BiMg2InO6 [R3], at 300 K | ML-r2SCAN meta-GGA | percentage contribution of four-phonon processes to the scattering of heat-carrying phonons: 3.1